Estimated by a model fitted to DFT

{"compound": "tetragonal PdHg (110) with a hexagonal LaGa2 (0001) overlayer", "method": "ML-estimated r²SCAN+rVV10", "work of separation [J/m²]": 2.36}
{"compound": "trigonal Ag2F (10-10) with a monoclinic TaSb2 (20-1) overlayer", "method": "ML-estimated r²SCAN+rVV10", "work of separation [J/m²]": 1.08}
{"compound": "cubic SiGe (110) with an orthorhombic CoB (210) overlayer", "method": "ML-estimated r²SCAN+rVV10", "remark": "this method failed a lab check: work of separation", "work of separation [J/m²]": 2.9}
{"compound": "hexagonal CuS (0001) with a hexagonal Ru (0001) overlayer", "method": "ML-estimated r²SCAN+rVV10", "work of separation [J/m²]": 2.67}
{"compound": "orthorhombic CuTe (001) with a cubic YZn (111) overlayer", "method": "ML-estimated r²SCAN+rVV10", "work of separation [J/m²]": 1.8}
{"compound": "Pnma Pt2Ge3(001) on Fm-3m RbCl(100)", "method": "ML-estimated r²SCAN+rVV10", "remark": "this method failed a lab check: work of separation", "work of separation [J/m²]": 0.28}
{"compound": "hexagonal Mg (0001) with a hexagonal NbSi2 (10-10) overlayer", "method": "ML-estimated r²SCAN+rVV10", "work of separation [J/m²]": 1.88}
{"compound": "trigonal Ac2O3 (0001) with a cubic Rh (111) overlayer", "method": "ML-estimated r²SCAN+rVV10", "remark": "this method failed a lab check: work of separation", "work of separation [J/m²]": 1.88}
{"compound": "cubic SrTe (100) with a tetragonal CoF2 (100) overlayer", "method": "ML-estimated r²SCAN+rVV10", "work of separation [J/m²]": 0.9}
{"compound": "Pmmn CuTe(001) on P63/mmc Ti2AlN(0001)", "method": "ML-estimated r²SCAN+rVV10", "work of separation [J/m²]": 2.19}
{"compound": "cubic NiO (100) with a tetragonal Mo2N (001) overlayer", "method": "ML-estimated r²SCAN+rVV10", "remark": "this method failed a lab check: work of separation", "work of separation [J/m²]": 3.05}
{"compound": "cubic VRh3 (110) with a tetragonal CoSn2 (100) overlayer", "method": "ML-estimated r²SCAN+rVV10", "work of separation [J/m²]": 4.31}
{"compound": "orthorhombic NdGaO3 (110) with a trigonal HfS2 (0001) overlayer", "method": "ML-estimated r²SCAN+rVV10", "work of separation [J/m²]": 0.45}
{"compound": "cubic RuSi (100) with an orthorhombic BaCl2 (100) overlayer", "method": "ML-estimated r²SCAN+rVV10", "work of separation [J/m²]": 0.88}
{"compound": "orthorhombic ZrSi (010) with a cubic ThSe (100) overlayer", "method": "ML-estimated r²SCAN+rVV10", "work of separation [J/m²]": 1.61}
{"compound": "orthorhombic Ag3Sn (001) with a tetragonal CoPt (101) overlayer", "method": "ML-estimated r²SCAN+rVV10", "work of separation [J/m²]": 2.56}